Output of a DFT surrogate for real and hypothetical materials (not simulated directly):

| Crystal | Method | GB segregation free energy [eV] |
|---|---|---|
| Rh dissolved in Al at 400 K | ML-DFT-r2SCAN | -0.52 |